Neural-network predictions for known or invented materials (not simulated directly):

With ML-r2SCAN, we obtain for CrFePd (No. 107) an absorptive part of the interband relative permittivity at 2 eV of 26.
Calculations on SrIr₂Sn (No. 139) with ML-r2SCAN yield an absorptive part of the interband relative permittivity at 2 eV of 17.
With ML-r2SCAN, we obtain for AgZn₁₄N (No. 38) an absorptive part of the interband relative permittivity at 2 eV of 37.
Calculations on CaScZn₂Ga₂ (No. 97) with ML-r2SCAN yield an absorptive part of the interband relative permittivity at 2 eV of 19.
Calculations on Pt3Au2Ge8 (Cmmm) with ML-r2SCAN yield an absorptive part of the interband relative permittivity at 2 eV of 25.
Calculations on VSn2 (Fddd) with ML-r2SCAN yield an absorptive part of the interband relative permittivity at 2 eV of 24.
With ML-r2SCAN, we obtain for Ca4Ga3FeHg2B2 (P-62m) an absorptive part of the interband relative permittivity at 2 eV of 17.
With ML-r2SCAN, we obtain for Y₆GaAl₅ (No. 65) an absorptive part of the interband relative permittivity at 2 eV of 31.